Surrogate-model predictions

R-3m RbLuO2(0001) on P-3m1 SnSe2(0001)
functional: ML-estimated r²SCAN+rVV10
work of separation per unit area: 0.5 J m⁻²

PdCoO2(0001) on top of Ni3Si(111)
functional: ML-estimated r²SCAN+rVV10
work of separation per unit area: 4.8 J m⁻²

film of Sr(111) on ZrSiO4(101)
functional: ML-estimated r²SCAN+rVV10
remark: this method failed a lab check: a work of adhesion's change between two substrates
interface separation energy: 1.4 J m⁻²

Ba3In2O6(001) on top of InBr(010)
functional: ML-estimated r²SCAN+rVV10
work of separation per unit area: 0.4 J m⁻²